Crystal, Space group, System, Method, Remark, Result
Ag1 Cl6 Cs2 P1(111) surface, "Fm-3m, no. 225", from the bulk band edges, ML-r²SCAN+rVV10, -, ionization energy 4.94 eV
Ag1 Sb1 Se2, "I4cm, no. 108", -, ML-HSE06 hybrid DFT, -, predicted band gap 0.15 eV
In0.5Al0.125Ga0.375P/In0.625Al0.375P on GaAs(110), -, -, ML-HSE06 + spin-orbit coupling, this method failed a lab check, hole barrier from the first layer into the second 0.04 eV
ErS–α-Ga2O3(0001) interface, -, -, ML-r²SCAN with HSE06 band edges, this method failed a lab check; 4f levels left out, electron barrier 0.11 eV
S1 Se1 Si1, "Cmmm, no. 65", "Al-for-Si substitution (AlSi), Δμ at the growth limit of lowest defect ΔHf", ML-r²SCAN+rVV10 with HSE06 band edges, further charges may be stable, formation energy with Fermi level in mid gap 0.29 eV
"fcc Au(100) on a rhombohedral AgScO2(01-12) substrate, fit 3", -, -, ML-r²SCAN+rVV10 with HSE06 band edges, this method failed a lab check, electron barrier 1.82 eV
Ba2 Bi1 O6 P1, "Cmc21, no. 36", -, ML-HSE06 hybrid DFT, -, electronic permittivity 3.31
CsCaNdTe3, Pmmn, -, ML-r2SCAN meta-GGA, -, electronic permittivity by r2SCAN 5.60
TlHf gate on a-Al2O3, -, -, ML-r2SCAN meta-GGA, a learned potential made the glass, unrelaxed work of separation 0.91 J/m²
Al3Sc(111) on Sr-terminated SrHfO3(101), -, -, ML-r²SCAN+rVV10 with HSE06 band edges, -, electron barrier 1.65 eV
Fe6V2Be intermetallic, "P-62m, no. 189", (10-10) surface, ML-r2SCAN meta-GGA, -, adsorption energy of F by r2SCAN -1.89 eV
TiH2–ZnO(000-1) interface, -, -, ML-r2SCAN meta-GGA, -, interface energy -2.99 J/m²
Al2 Ge15 Sm2(10-11) surface, "R-3m, no. 166", -, ML-r2SCAN meta-GGA, -, work function 4.46 eV
glassy Ge25Si7Sb6S49Se13, -, -, an ML model of a learned potential, -, density 3.13 g/cm³
Ni7Be4Te, P4/nmm, (001) surface, an ML model of the study of adsorption in HSE06 (starting from r²SCAN's structures), -, adsorption energy of CO by HSE06 -0.15 eV
CoNi3 intermetallic, "C2/m, no. 12", -, ML-r2SCAN meta-GGA, -, mean linear thermal expansion at 300 K 11.2 ppm/K